ML-HSE06 hybrid DFT predicts that the O_i defect in Ba3O6Te in R-3, rhombohedral (remark: further charges may be stable) has a transition level above valence band (+1/0) of 0.89 eV.
ML-r2SCAN and r2SCAN+rVV10 gives GaKS2 in C2/c, monoclinic a static dielectric constant of 7.9.